## CoGa3 on AlN(10-10)
ML-r2SCAN results
interface energy per unit area: 1.95 J/m2

## Ir (001) deposited on PtCoO2 (11−20)
ML-r²SCAN+rVV10 results
remark: this method failed a lab check
ideal work of separation: 3.10 J/m2